In contrast, Cu0.6033Ag0.0318Ga0.61Ge0.38S2 (I-42d) has an ML-estimated a-axis lattice constant of 5.28 ångströms.

Reminder to self: ML-estimated highest phonon frequency of YCr₀.₉₅Cu₀.₀₅O₄ = 860 cm⁻¹.

Just to confirm, the room-temperature ML-estimated atomic volume of FeH₆C₃N₄Cl₂ is 11.77 Å³.

Update: EuLi₂B₂C ML-estimated bulk modulus is 72 GPa.